Machine-learning estimates, not calculations

With ML-r2SCAN+rVV10, we obtain for the monoclinic Ti8Se3 (001)/orthorhombic nickel monosilicide (011) interface a work of separation of 2.9 J/m².

With ML-r2SCAN+rVV10, we obtain for the bcc molybdenum (111)/trigonal praseodymium(III) oxide (0001) interface (remark: this method failed a lab check: work of separation) a work of separation of 1.8 J/m².

With ML-r2SCAN+rVV10, we obtain for the Td-WTe2 (001)/α-CdP2 (100) interface (remark: this method failed a lab check: work of separation) a work of separation of 0.3 J/m².

Calculations on P-3m1 Sb2Te(0001) on F-43m BAs(111)B with ML-r2SCAN+rVV10 (remark: this method failed a lab check: work of separation) yield a work of separation of 0.5 J/m².

Calculations on the B2 HoRh (110)/hexagonal InGaO3 (0001) interface with ML-r2SCAN+rVV10 (remark: this method failed a lab check: work of separation) yield a work of separation of 3.1 J/m².

Calculations on the cubic ScPd3 (110)/L12 NbRh3 (110) interface with ML-r2SCAN+rVV10 yield a work of separation of 5.4 J/m².

Calculations on the fcc platinum (100)/tetragonal Mo5Ge3 (110) interface with ML-r2SCAN+rVV10 yield a work of separation of 4.8 J/m².

With ML-r2SCAN+rVV10, we obtain for Pm-3m BaSnO3(100) on Im-3 IrP3(100) a work of separation of 1.4 J/m².

Calculations on the hcp erbium (10-10)/CsCl-type NdCd (100) interface with ML-r2SCAN+rVV10 yield a work of separation of 2.2 J/m².

With ML-r2SCAN+rVV10, we obtain for Im-3m Ta(110) on P6/mmm BaAg5(10-10) a work of separation of 2.7 J/m².

With ML-r2SCAN+rVV10, we obtain for the B20 PdGa (100)/cubic trivanadium silicide (100) interface a work of separation of 3.9 J/m².

Calculations on the ruthenium aluminide (110)/hafnium monosilicide (210) interface with ML-r2SCAN+rVV10 (remark: this method has passed no lab check, and failed one on pairs that react) yield a work of separation of 3.8 J/m².

Calculations on the tetragonal niobium arsenide (101)/rhombohedral sodium yttrium sulfide (10-11) interface with ML-r2SCAN+rVV10 (remark: this method failed a lab check: work of separation) yield a work of separation of 1 J/m².

With ML-r2SCAN+rVV10, we obtain for the cubic TaIr3 (100)/cubic calcium oxide (100) interface (remark: this method failed a lab check: work of separation) a work of separation of 1.4 J/m².

With ML-r2SCAN+rVV10, we obtain for R-3 CaSnO3(01-12) on I-42d CuBS2(101) a work of separation of 0.9 J/m².

Calculations on Pnma Sr2Si(001) on I41/amd TiO2(112) with ML-r2SCAN+rVV10 yield a work of separation of 1 J/m².

Calculations on the cubic silicon (110)/monoclinic hafnium triselenide (001) interface with ML-r2SCAN+rVV10 yield a work of separation of 0.8 J/m².

With ML-r2SCAN+rVV10, we obtain for Cmcm La3TaO7(100) on P-43m Cu3TaS4(100) a work of separation of 1.3 J/m².

Calculations on the hexagonal PtSn (10-11)/tetragonal titanium aluminide (110) interface with ML-r2SCAN+rVV10 yield a work of separation of 3.3 J/m².

With ML-r2SCAN+rVV10, we obtain for the scandium (0001)/Sr-terminated strontium stannate (010) interface (remark: this method failed a lab check: a work of adhesion's change between two substrates) a work of separation of 1.7 J/m².

With ML-r2SCAN+rVV10, we obtain for the fluorite-type nickel disilicide (111)/hexagonal LiPd (0001) interface a work of separation of 3.2 J/m².

Calculations on the tetragonal zirconium dihydride (101)/cubic ruthenium aluminide (100) interface with ML-r2SCAN+rVV10 yield a work of separation of 4.6 J/m².

With ML-r2SCAN+rVV10, we obtain for Ce(111) on Mg-ended KMgF3(001) (cubic perovskite structure) (remark: this method failed a lab check: a work of adhesion's change between two substrates) a work of separation of 0.7 J/m².

With ML-r2SCAN+rVV10, we obtain for P63/mmc Cd(0001) on P63/mmc MgMoN2(0001) (remark: this method failed a lab check: work of separation) a work of separation of 1.4 J/m².